Estimates, from a fitted model

# ML-estimated enthalpy of formation from the elements [eV/atom]; ML-estimated mean atomic volume [Å³]; ML-estimated shear modulus [GPa]
Mn1 O6 Pt3 is -0.9 11.43 66
Hf14 Rh51 is -0.67 14.85 125
strontium nitride (Sr₃N₂) is -0.70 22.8 27.1
DyHO2 is -2.9 11.10 52
F4 Na1 Sm1 is -4.0 13.31 32.0
Fe5 S12 Tb3 is -1.2 19.50 31.3
Nb2 Ni11 (R3̄m) is -0.21 11.82 91
Cl1 Lu1 Te1 is -1.9 31.0 17.0
platinum difluoride (PtF₂) is -1.2 13.64 24.1
Co12 Er6 In23 is -0.28 19.21 45.9
rhodium tetrafluoride (RhF₄) is -1.5 12.77 17.0
FeBrO is -1.3 18.41 18.7
F5 S1 is -1.8 14.58 3.83
H4SeO5 is -0.9 10.67 9.1
As2 Ni3 is -0.31 13.18 47.9
Bi2 Ge2 Se7 is -0.32 27.3 15.6